Formula; Symmetry; Method; Result
Ga21Rh4; Cmce; ML-r2SCAN meta-GGA; estimated band-gap energy 0.00 eV
Ca5O14W5; C2/m; ML-r2SCAN meta-GGA; ΔHf -2.57 eV per atom